These calculated values have been blurred a little, so none is exact

- α-Al2O3 (R-3c), N on O's site next to Zr on Al's site: approximate hybrid DFT (HSE06) (remark: N_O–Zr_Al(+4) may not be converged; the host may rearrange around N_O–Zr_Al(+4)) trap level Et − Ev (4+/2+) 0.9 eV
- low quartz (SiO2), B_{Si}-K_{i}: approximate hybrid DFT (HSE06) trap level Et − Ev (+/0) 1.34 eV
- ferroelectric orthorhombic HfO2, N_{O}-Ti_{Hf}: approximate hybrid DFT (HSE06) (remark: the host may rearrange around N_O–Ti_Hf(+5)) trap level Et − Ev (5+/3+) 0.89 eV
- AlN, Ti_{Al}-H_{i}: approximate hybrid DFT (HSE06) trap level Et − Ev (0/-) 4.13 eV
- wurtzite BeO, B_{Be}-F_{O}: approximate hybrid DFT (HSE06) (remark: B_Be–F_O(-3) can rearrange into a lower defect; B_Be–F_O can rearrange into a lower defect) trap level Et − Ev (2-/3-) 8.19 eV
- monoclinic HfZrO4 (No. 7), Ti_{Hf} center, chemically ordered alloy: approximate hybrid DFT (HSE06) trap level Et − Ev (-/2-) 4.7 eV
- monoclinic ZrO2, Ta_{Zr}-V_{O}: approximate hybrid DFT (HSE06) trap level Et − Ev (+/0) 4.27 eV
- cubic BN (No. 216), C_{B}-S_{N}: approximate hybrid DFT (HSE06) (remark: C_B–S_N can rearrange into a lower defect) trap level Et − Ev (2+/+) 4.26 eV